Properties predicted by machine learning for real and hypothetical materials.

crystal & space group & system & theory & remark & result \\
\hline
amorphous HfO2–Al2O3–Ta2O5 (71.8 mol% HfO2, 21.2 mol% Al2O3, 7.1 mol% Ta2O5) & - & - & ML-r²SCAN+rVV10 & a learned potential made the glass & E_form -3.49 eV/atom \\
Mg2V2O7 & #15 & temperature: 300 K & ML-DFT-r2SCAN & - & lattice thermal conductivity κ_pure of isotopically pure material 3.13 W/(m K) \\
film of AlRh on a-ZrO2, with 2 O/nm² at the interface & - & - & ML-DFT-r2SCAN & a learned potential made the glass & unrelaxed work of adhesion 3.30 J/m² \\
In0.375Ga0.625As0.4375Sb0.5625/GaSb heterojunction on a (001) AlAs0.25Sb0.75 substrate & - & - & ML-HSE06 + SOC & this method failed a lab check & ΔEv (In0.375Ga0.625As0.4375Sb0.5625 relative to GaSb) -0.22 eV \\
BiCoGeO6 & #189 & - & ML-r²SCAN+U & - & ΔEf -1.27 eV/atom \\
Sr2PaP3 & #71 & - & ML-r²SCAN+rVV10 & - & me* 0.82 mₑ \\
Fe82Al4B14 glass (at.%) & - & - & ML-DFT-r2SCAN & a learned potential made the glass & volumetric mass density 7.24 g/cc \\
Ge3Au4Bi7 & #71 & (123) surface plane & an ML model of the study of adsorption in HSE06+D4 (starting from r²SCAN's structures) & - & adsorption energy E_ads of OH calculated using HSE06 with the D4 dispersion correction 0.02 eV \\